Approximate values from a learned model (not first-principles results).

| Formula | Symmetry | System | Method | Remark | Result |
|---|---|---|---|---|---|
| Y2MgPt2 | P4/mbm | (221) surface plane | ML-r2SCAN | - | surface energy 1.21 J/m² |
| crystalline Pt3AlC4/Al2O3 interface | - | - | ML-r2SCAN | a learned potential made the glass | work per unit area to separate the interface without relaxation 1.84 J/m² |
| Cu2InAlW4 | I-4 | - | ML-r²SCAN+rVV10, quasi-harmonic to first order | - | direction-averaged linear expansion coefficient αL(300 K) computed with the r2SCAN functional 7.0 ppm/°C |
| AlAs0.25P0.75/In0.0625Al0.1875Ga0.75As on GaAs(001) | - | - | ML-HSE06 + spin-orbit coupling | this method failed a lab check | ΔEc (In0.0625Al0.1875Ga0.75As relative to AlAs0.25P0.75) 0.32 eV |